Machine-learning estimates for materials that may not exist (not calculations)

| Formula | Space group | Functional | Vibrational free energy at 1000 K [meV per atom] |
|---|---|---|---|
| SnCa2Se3 | P-3m1, No. 164 | ML-r2SCAN+rVV10 | -456 |
| CoMgO2 | R-3m | ML-r2SCAN+U | -194 |
| Bi2O2(SeO3) | Aem2 | ML-r2SCAN+rVV10 | -307 |
| BiB3Se6 | P21/c, No. 14 | ML-r2SCAN | -330 |
| Fe2La2Si2C | C2/m, No. 12 | ML-r2SCAN | -312 |
| VTiCa2O5 | Pnma, No. 62 | ML-r2SCAN+U | -216 |
| BaGaF5 | C2/c | ML-r2SCAN | -320 |
| Cu2As | P4/nmm, No. 129 | ML-r2SCAN | -451 |
| YRbGeS4 | P21, No. 4 | ML-r2SCAN+rVV10 | -383 |
| SrNb2P4Se14 | C2/c, No. 15 | ML-r2SCAN+U | -417 |
| NiMnBa4SbP2 | Fm-3m, No. 225 | ML-r2SCAN+rVV10 | -492 |
| Au2CuF8 | P4/mcc, No. 124 | ML-r2SCAN | -310 |
| Sn6Ga4Al3Mn3 | Pmc21, No. 26 | ML-r2SCAN | -440 |
| Ho2Ca2SiSeO6 | P-1, No. 2 | ML-r2SCAN | -248 |
| Au2Ag2Ta | Pmmm, No. 47 | ML-r2SCAN | -512 |
| PtInCo2O6 | R3, No. 146 | ML-r2SCAN+U | -196 |
| YCd12Ga2Pd3 | P6/mmm | ML-r2SCAN | -531 |
| TmRu3N | Pm-3m | ML-r2SCAN | -328 |
| Au2CoSn | I4/mmm | ML-r2SCAN | -539 |
| Sr(OH)I | Pnma | ML-r2SCAN+rVV10 | -294 |
| SnMn2CdO6 | Pmmm, No. 47 | ML-r2SCAN+U | -226 |
| RbHPO3 | P21/c | ML-r2SCAN | -176 |
| In4Se | P-421c, No. 114 | ML-r2SCAN | -573 |
| MoLiSiO4 | Pnma, No. 62 | ML-r2SCAN+U | -155 |